Rough figures, taken from calculations and perturbed at random.

With exchange and correlation described by approximate HSE, the binding energy (positive if they attract) (between neutral defects) for a substitutional silicon impurity at the gallium site adjacent to a substitutional silicon impurity at the gallium site (SiGa–SiGa) in hexagonal gallium mononitride is -0.91 eV.
With the approximate HSE functional, the binding energy (positive if they attract) (between neutral defects) for Ga on Si's site next to N on O's site in alpha-quartz SiO2 (P3221) works out to about 1.66 eV.
Here the binding energy (positive if they attract) (between neutral defects) for a substitutional aluminum dopant adjacent to a substitutional aluminum dopant (AlSi–AlSi) in diamond cubic elemental silicon (#227) is given by approximate HSE as about 0.33 eV.
At the approximate HSE level, the binding energy (positive if they attract) (between neutral defects) for a lithium interstitial adjacent to a substitutional nitrogen impurity at the oxygen site (Li_i–N_O) in m-hafnium(IV) oxide is about 4.05 eV.
The approximate HSE binding energy (positive if they attract) (between neutral defects) for Sn on Ga's site next to Ti on Ga's site in beta-Ga2O3 (C2/m) is 0.28 eV.
For a system consisting of a hydrogen interstitial adjacent to a substitutional nitrogen impurity at the oxygen site (H_i–N_O) in tetragonal rutile tin(IV) oxide, the approximate HSE binding energy (positive if they attract) (between neutral defects) is about 2.38 eV.
Approximate HSE puts the binding energy (positive if they attract) (between neutral defects) for a substitutional hafnium impurity at the silicon site adjacent to a substitutional carbon impurity at the silicon site (HfSi–CSi) in quartz (silicon(IV) oxide) (#154) (remark: C_Si–Hf_Si can rearrange into a lower defect) at about 1.0 eV.
Method: approximate HSE; property: binding energy (positive if they attract) (between neutral defects); structure: a substitutional nitrogen impurity at the oxygen site adjacent to a substitutional aluminum impurity at the zinc site (NO–AlZn) in wurtzite zinc monoxide (#186); value: 2.20 eV.
The approximate HSE binding energy (positive if they attract) (between neutral defects) for a substitutional sulfur impurity at the oxygen site adjacent to a substitutional lutetium impurity at the hafnium site (SO–LuHf) in monoclinic hafnium(IV) oxide (remark: a level of Lu_Hf–S_O may be missing) is 1.72 eV.
The approximate HSE prediction for the binding energy (positive if they attract) (between neutral defects) of Ge on Y's site next to interstitial H in cubic Y2O3 (Ia-3) is 3.22 eV.
At the approximate HSE level, the binding energy (positive if they attract) (between neutral defects) for a substitutional oxygen dopant adjacent to a substitutional magnesium dopant (OC–MgC) in cubic diamond (carbon) is about 5.85 eV.
